These calculated values have been blurred a little, so none is exact

{"formula": "wurtzite GaN", "case": "complex of an O_N substitution and Sc substituting for Ga", "xc": "approximate HSE06", "binding energy associated with O_N(+1) + Sc_Ga(0) → O_N–Sc_Ga(+1) [eV]": -0.07}
{"formula": "α-quartz SiO2", "case": "Al on Si's site next to As on Si's site", "xc": "approximate HSE06", "E_B (neutral) [eV]": 4.48}
{"formula": "wurtzite AlN", "case": "Ga at a site normally held by Al as a nearest neighbour of Zr on the Al sublattice", "xc": "approximate HSE06", "complex binding energy with E_F at mid-gap [eV]": 0.11}
{"formula": "α-Al2O3", "sg": "R-3c", "case": "Ge on Al's site next to Ge on Al's site", "xc": "approximate HSE06", "binding energy (positive if they attract) (Fermi level at the valence band's top) [eV]": -0.7}
{"formula": "rhombohedral LaAlO3", "sg": "R-3c", "case": "Si_Al substitutional defect and an interstitial H atom on neighbouring sites", "xc": "approximate HSE06", "Fermi-level-dependent binding energy at the conduction band's bottom [eV]": -0.05}
{"formula": "baddeleyite-type HfO2", "case": "nearest-neighbour pair of one Ti atom in place of a host Hf atom and the N_i defect", "xc": "approximate HSE06", "remark": "a lower state of Ti_Hf–N_i(-4) may be missing; Ti_Hf–N_i can rearrange into a lower defect; N_i(-3) can rearrange into a lower defect; the host may rearrange around N_i(-3); N_i can rearrange into a lower defect", "pair binding energy (Ti_Hf(-1) + N_i(-3) → Ti_Hf–N_i(-4)) [eV]": -0.11}
{"formula": "monoclinic Ga2O3", "case": "substitutional Zn on the Ga site immediately neighbouring a single Li atom replacing Ga", "xc": "approximate HSE06", "remark": "the host may rearrange around Li_Ga–Zn_Ga(+1)", "pair binding energy (Li_Ga(+1) + Zn_Ga(0) → Li_Ga–Zn_Ga(+1)) [eV]": 1.47}
{"formula": "4H-SiC", "case": "substitutional Si on the C sublattice beside O replacing a C atom", "xc": "approximate HSE06", "stabilization energy of the pair in O_C(+2) + Si_C(0) → O_C–Si_C(+2) [eV]": 0.43}
{"formula": "antiferrodistortive SrTiO3", "case": "O vacancy beside Mg substituting for Ti", "xc": "approximate HSE06", "remark": "sensitive to the host's soft mode; the perfect host can distort, which the reference lacks", "complex binding energy, Mg_Ti(-2) + v_O(+2) → Mg_Ti–v_O(0) [eV]": 0.09}
{"formula": "zinc-blende GaAs", "case": "substitutional Zn on the Ga site as a nearest neighbour of Ga on the As sublattice", "xc": "approximate HSE06", "binding energy (positive if they attract) (Ga_As(+1) + Zn_Ga(-1) → Ga_As–Zn_Ga(0)) [eV]": 1.12}
{"formula": "rutile TiO2", "case": "nearest-neighbor pair of an O vacancy and a vacancy on the O site", "xc": "approximate HSE06", "remark": "sensitive to the host's soft mode; v_O–v_O(+4) may not be converged", "pair binding energy for a Fermi level at the host's own trapped hole's level [eV]": 0.25}
{"formula": "InGaZnO4", "sg": "P2/m", "case": "Sn on the Ga site next to Zn at a Ga site, an ordered alloy", "xc": "approximate HSE06", "charge-neutral pair binding energy [eV]": 2.88}